Machine-learning estimates, not calculations

{"formula": "Pm-3m RuAl(100) on Pm-3m LaB6(111)", "xc": "ML-predicted r2SCAN+rVV10", "separation work [J/m^2]": 3.95}
{"formula": "cubic ZrO2(110) on P2O5(100)", "xc": "ML-predicted r2SCAN+rVV10", "separation work [J/m^2]": 0.54}
{"formula": "P6/mmm LaGa2(0001) on I4/mmm Th2N2Te(102)", "xc": "ML-predicted r2SCAN+rVV10", "remark": "this method failed a lab check: work of separation", "separation work [J/m^2]": 1.29}
{"formula": "LiPd(10-10) on SrTl(110)", "xc": "ML-predicted r2SCAN+rVV10", "separation work [J/m^2]": 2.46}